| crystal | theory | remark | result |
|---|---|---|---|
| film of V₂O₅(001) [P2₁/m] on Ge(111) [Fd-3m] | ML-r2SCAN+rVV10 with HSE06 band edges | - | valence band offset of V₂O₅ with respect to Ge -2.4 eV |
| film of AgYTe₂(001) [P-42₁m] on TiO₂(100) [P4₂/mnm], lattice match 3 | ML-r2SCAN+rVV10 with HSE06 band edges | - | valence band offset of AgYTe₂ with respect to TiO₂ 3.0 eV |
| film of AlWO₄(20-1) [C2/m] on ZnTe(110) [F-43m] | ML-r2SCAN+rVV10 with HSE06 band edges | - | valence band offset of AlWO₄ with respect to ZnTe -1.8 eV |
| film of PbS(111) [Fm-3m] on AlSb(110) [F-43m] | ML-r2SCAN+rVV10 with HSE06 band edges | - | valence band offset of PbS with respect to AlSb -0.1 eV |
| film of PrOI(001) [P4/nmm] on AlP(110) [F-43m] | ML-r2SCAN+rVV10 with HSE06 band edges | 4f levels left out | valence band offset of PrOI with respect to AlP -0.7 eV |
| film of AlN(10-10) [P6₃mc] on Sr₂Ta₂O₇(010) [Cmcm] | ML-r2SCAN+rVV10 with HSE06 band edges | - | valence band offset of AlN with respect to Sr₂Ta₂O₇ 2.2 eV |
| film of Si(110) [Fd-3m] on SiC₂N₄(111) [Pn-3m] | ML-r2SCAN+rVV10 with HSE06 band edges | - | valence band offset of Si with respect to SiC₂N₄ 2.3 eV |
| Ia-3 Y2O3(110) on P-4m2 InGaP2(112) [zincblende (110)] | ML-r2SCAN+rVV10 with HSE06 band edges | - | valence band offset of Y₂O₃ with respect to InGaP₂ -2.6 eV |
| P63mc BeO(10-10) on Fm-3m K2S(110), fit 2 | ML-r2SCAN+rVV10 with HSE06 band edges | - | valence band offset of BeO with respect to K₂S -2.5 eV |
| film of SnF₄(001) [I4/mmm] on Ta₃N₅(001) [Cmcm] | ML-r2SCAN+rVV10 with HSE06 band edges | - | valence band offset of SnF₄ with respect to Ta₃N₅ -5.2 eV |
| Pm-3m BaZrO3(110) on Immm Li2PdO2(001) | ML-r2SCAN+rVV10 with HSE06 band edges | - | valence band offset of BaZrO₃ with respect to Li₂PdO₂ -1.3 eV |
| film of Ca₃PN(110) [Pm-3m] on La₂TiO₅(001) [Pnma] | ML-r2SCAN+rVV10 with HSE06 band edges | - | valence band offset of Ca₃PN with respect to La₂TiO₅ 3.7 eV |
| film of CdSnP₂(101) [I-42d] on CaAl₄O₇(100) [C2/c] | ML-r2SCAN+rVV10 with HSE06 band edges | - | valence band offset of CdSnP₂ with respect to CaAl₄O₇ 2.6 eV |
| film of MgCl₂(0001) [P-3m1] on RuSi(100) [P2₁3] | ML-r2SCAN+rVV10 with HSE06 band edges | - | valence band offset of MgCl₂ with respect to RuSi -4.6 eV |
| film of CsF(100) [Fm-3m] on BaO₂(001) [I4/mmm], lattice match 2 | ML-r2SCAN+rVV10 with HSE06 band edges | - | valence band offset of CsF with respect to BaO₂ -2.2 eV |
| film of SrTiN₂(001) [P4/nmm] on InP(100) [F-43m] | ML-r2SCAN+rVV10 with HSE06 band edges | - | valence band offset of SrTiN₂ with respect to InP -0.2 eV |
| film of Sr₂PdO₃(001) [Immm] on Si(110) [Fd-3m] | ML-r2SCAN+rVV10 with HSE06 band edges | - | valence band offset of Sr₂PdO₃ with respect to Si -0.7 eV |
| film of La₂O₃(110) [Ia-3] on AgInO₂(01-12) [R-3m], lattice match 2 | ML-r2SCAN+rVV10 with HSE06 band edges | - | valence band offset of La₂O₃ with respect to AgInO₂ -0.4 eV |
| Ibam Ba2ZnBi2(010) on Pm-3m SrTiO3(110) | ML-r2SCAN+rVV10 with HSE06 band edges | - | valence band offset of Ba₂ZnBi₂ with respect to SrTiO₃ 3.5 eV |
| Fm-3m NaF(100) on P-3m1 La2O2S(0001) | ML-r2SCAN+rVV10 with HSE06 band edges | - | valence band offset of NaF with respect to La₂O₂S -3.7 eV |
| film of ThO₂(110) [Fm-3m] on YNiSb(110) [F-43m] | ML-r2SCAN+rVV10 with HSE06 band edges | - | valence band offset of ThO₂ with respect to YNiSb -4.2 eV |
| film of PbSe(100) [Fm-3m] on Cu₂O(111) [Pn-3m] | ML-r2SCAN+rVV10 with HSE06 band edges | - | valence band offset of PbSe with respect to Cu₂O 0.4 eV |
| film of CdSnP₂(110) [I-42d] on SrTiO₃(100) [Pm-3m] | ML-r2SCAN+rVV10 with HSE06 band edges | - | valence band offset of CdSnP₂ with respect to SrTiO₃ 2.1 eV |
| F-43m SiGe(110) on R-3m KYS2(10-14) | ML-r2SCAN+rVV10 with HSE06 band edges | - | valence band offset of SiGe with respect to KYS₂ 2.0 eV |
| film of Sr₂Ge(001) [Pnma] on HfS₃(001) [P2₁/m] | ML-r2SCAN+rVV10 with HSE06 band edges | - | valence band offset of Sr₂Ge with respect to HfS₃ 1.4 eV |
| film of Cs₂S₃(010) [Cmc2₁] on LaOBr(001) [P4/nmm] | ML-r2SCAN+rVV10 with HSE06 band edges | - | valence band offset of Cs₂S₃ with respect to LaOBr 3.6 eV |
| film of Bi₂O₂Se(112) [I4/mmm] on FeP₂(010) [Pnnm] | ML-r2SCAN+rVV10 with HSE06 band edges | - | valence band offset of Bi₂O₂Se with respect to FeP₂ 0.0 eV |
| film of KPrO₂(10-14) [R-3m] on RuGa₂(001) [Fddd], lattice match 2 | ML-r2SCAN+rVV10 with HSE06 band edges | 4f levels left out | valence band offset of KPrO₂ with respect to RuGa₂ -3.0 eV |
| R-3c RhF3(10-14) on P4/nmm LaSF(101), fit 3 | ML-r2SCAN+rVV10 with HSE06 band edges | - | valence band offset of RhF₃ with respect to LaSF -0.5 eV |
| film of Si(100) [Fd-3m] on Ge₂ON₂(110) [Cmc2₁] | ML-r2SCAN+rVV10 with HSE06 band edges | - | valence band offset of Si with respect to Ge₂ON₂ 2.8 eV |
| film of SnO₂(110) [P4₂/mnm] on BaMg₂Bi₂(0001) [P-3m1] | ML-r2SCAN+rVV10 with HSE06 band edges | - | valence band offset of SnO₂ with respect to BaMg₂Bi₂ -3.5 eV |
| Fm-3m Rb2TeCl6(111) on Pmn21 Cu2CdSiS4(010) | ML-r2SCAN+rVV10 with HSE06 band edges | - | valence band offset of Rb₂TeCl₆ with respect to Cu₂CdSiS₄ -1.4 eV |